## SbYO$_{3}$ (R3c)
ML-DFT (r2SCAN) results
shear modulus: 23.2 GPa